Estimates from a network trained on simulations for materials that may not exist.

(105) Cr2USi2 surface [#139] by ML-RPBE -> H adsorption energy (RPBE) -0.48 eV
C13H8Cl4N2 [#2] by ML-HSE06 hybrid DFT -> estimated energy band gap 3.77 eV
interface of ZnCdSe (Zn fraction 0.5625) with AlGaAs (Al fraction 0.75), strained to InP (001) by ML-HSE06 + spin-orbit coupling (remark: this method failed a lab check) -> conduction band lineup (Al0.75Ga0.25As measured from Zn0.5625Cd0.4375Se) 0.54 eV
CoTi gate on ZrO2, with 7 interfacial O atoms per nm² by ML-r2SCAN meta-GGA (remark: a learned potential made the glass) -> unrelaxed work of separation 3.66 J/m²